largely disordered CdHf deposited on a-SiO₂ / ML-r²SCAN (remark: a learned potential made the glass) / W_sep (unrelaxed) 1.61 J m⁻²
crystalline TaTiC₂ deposited on a-Al₂O₃ / ML-r²SCAN (remark: a learned potential made the glass) / W_sep (unrelaxed) 1.22 J m⁻²